Predictions of a model fitted to DFT for possibly hypothetical materials:

Task: estimate the ML-HSE result for SrMn₂O₃ (space group Immm).
Answer: electronic permittivity 4.13

Task: estimate the ML-RPBE result for the (0001) facet of CaScMn₆ (space group P6̄2m).
Answer: adsorption energy of H by RPBE -0.57 eV

Q: What does ML-RPBE give for the (301) facet of RePt₈ (space group I4/mmm)?
A: The adsorption energy of N by RPBE is -0.25 eV.

Q: What does ML-r²SCAN give for LiCaTiPO₆ (space group P4̄m2)?
A: The electronic permittivity is 4.12.

Task: estimate the ML-r²SCAN result for KVWO₆ (space group Pnma).
Answer: predicted band gap 2.90 eV

Q: What does ML-HSE06 with spin–orbit coupling give for Al₀.₆₈₇₅In₀.₃₁₂₅N/Ga₀.₀₆₂₅Al₀.₉₃₇₅N grown on AlN(0001) (remark: this method failed a lab check)?
A: The electron barrier from the first layer into the second is 1.62 eV.

Task: estimate the ML-r²SCAN result for Mo3Ti on amorphous Al2O3 with 2 O/nm² between them (remark: a learned potential made the glass).
Answer: unrelaxed work of separation 2.43 J/m²

Task: estimate the ML-HSE result for KNS₂O₄F₂ (space group P1̄).
Answer: predicted band gap 7.70 eV